MgScYS4 (space group Imma)
functional: ML-r²SCAN
remark: without LO-TO splitting
highest Γ-point phonon frequency: 359 cm^-1

film of Ni(001) on Al2SiO5(101) (andalusite type)
functional: ML-r2SCAN+rVV10 with HSE06 band edges
barrier height Φ_Bn: 2.90 eV

non-crystalline Al6Si42Se52 (at.%)
functional: ML-r2SCAN+rVV10
remark: a learned potential made the glass
volumetric mass density: 3.29 g/cm3

film of Ru(0001) on TaB(101) (CrB type)
functional: ML-r2SCAN+rVV10
remark: this method failed a lab check
ideal work of separation: 4.97 J m-2